# Output of a DFT surrogate for materials that may not exist

Crystal & Space group & Case & Functional & Lattice thermal conductivity [W/(m K)] \\
\hline
MgBeSi$_2$As$_4$ & I$\bar{4}$ & at 300 kelvin & ML-r2SCAN & 32.2 \\